Surrogate-model predictions

{"compound": "monoclinic ZrO2", "space_group": "P21/c", "system": "In on Zr's site next to Te on O's site", "method": "ML-HSE06", "Eb (In_{Zr}^{-1} + Te_{O}^{+2} ⇌ (In_{Zr}–Te_{O})^{+1}, positive = bound) [eV]": 1.12}
{"compound": "ordered Hf0.5Zr0.5O2", "space_group": "Pc, monoclinic", "system": "Fe_{Hf}-Si_{Hf} pair, modeled as an ordered alloy", "method": "ML-estimated HSE06", "Eb (Fe_{Hf}^{-2} + Si_{Hf}^{-2} ⇌ (Fe_{Hf}–Si_{Hf})^{-4}, positive = bound) [eV]": -0.23}